Formula & Theory & Remark & Result \\
\hline
cubic Ge(111) with a tetragonal Ba$_2$ZrO$_4$(001) overlayer & ML-r²SCAN+rVV10 with HSE06 band edges & - & VBO (Ba$_2$ZrO$_4$ − Ge) -3.35 eV \\
tetragonal BaO$_2$(001) with a perovskite GdScO$_3$(110) overlayer & ML-r²SCAN+rVV10 with HSE06 band edges & 4f levels left out & VBO (GdScO$_3$ − BaO$_2$) -0.47 eV \\
hexagonal WSe$_2$(0001) with a monoclinic SrAl$_4$O$_7$(100) overlayer & ML-r²SCAN+rVV10 with HSE06 band edges & - & VBO (SrAl$_4$O$_7$ − WSe$_2$) -1.44 eV \\
monoclinic AlNbO$_4$(001) with a hexagonal PbI$_2$(0001) [4H polytype] overlayer & ML-r²SCAN+rVV10 with HSE06 band edges & - & VBO (PbI$_2$ − AlNbO$_4$) 1.85 eV \\
cubic SrO(100) with a rhombohedral B(01$\bar{1}$2) overlayer, coincidence cell 2 & ML-r²SCAN+rVV10 with HSE06 band edges & - & VBO (B − SrO) 3.37 eV \\
Fm-3m NaCl(110) on Fd-3m Si(111), fit 3 & ML-r²SCAN+rVV10 with HSE06 band edges & - & VBO (NaCl − Si) -4.39 eV \\
cubic RbBr(100) with a cubic NaF(100) overlayer & ML-r²SCAN+rVV10 with HSE06 band edges & - & VBO (NaF − RbBr) -1.99 eV \\
cubic Ge(100) with a cubic CsBr(110) overlayer, coincidence cell 4 & ML-r²SCAN+rVV10 with HSE06 band edges & - & VBO (CsBr − Ge) -3.35 eV \\
Immm LiC(011) on R-3c Cr2O3(01-12), fit 2 & ML-r²SCAN+rVV10 with HSE06 band edges & - & VBO (LiC − Cr$_2$O$_3$) -0.73 eV \\
tetragonal MnF$_2$(100) with a monoclinic LaTaO$_4$(001) overlayer & ML-r²SCAN+rVV10 with HSE06 band edges & - & VBO (LaTaO$_4$ − MnF$_2$) -0.98 eV \\
monoclinic BiO$_2$(001) with a rhombohedral Al$_4$C$_3$(0001) overlayer, coincidence cell 2 & ML-r²SCAN+rVV10 with HSE06 band edges & - & VBO (Al$_4$C$_3$ − BiO$_2$) 1.69 eV \\
tetragonal CuInS$_2$(110) with a trigonal CaMg$_2$N$_2$(0001) overlayer & ML-r²SCAN+rVV10 with HSE06 band edges & - & VBO (CaMg$_2$N$_2$ − CuInS$_2$) -0.05 eV \\